ML-r²SCAN gives AsAu4GaP3Sr in C2/m an E_coh per atom of 3.52 eV atom⁻¹.

ML-r²SCAN shifted to the HSE06 gap predicts that SnTi2S6 in Cm has an Abbe's number of 7.1.

ML-r²SCAN predicts that GdAl2Mg2 in I4/mmm has a bulk modulus divided by modulus of rigidity of 1.37.

ML-r²SCAN+rVV10 and r²SCAN gives As4GaLi3Sr3 in P63mc a maximum longitudinal piezoelectric strain coefficient of 4.8 pC/N.

ML-r²SCAN predicts that a neutral Te vacancy (V_{Te}) in GaLaOTe2 in Aem2 (Te-rich) has a total moment difference (final − initial) of 0.00 μB.

ML-r²SCAN+U predicts that NaCo3O8 in C2/m (at 300 K) has a frequency at which the normalised accumulated lattice thermal conductivity reaches 50% of 96 cm^-1.

ML-r²SCAN shifted to the HSE06 gap predicts that AlHNaP in P63mc has an optical absorption edge at 1 μm⁻¹ (direct transitions only) of 3.82 eV.

ML-r²SCAN predicts that Co2LaSi2Sr in P4mm has a density of states at the Fermi energy of 0.532 per eV per atom.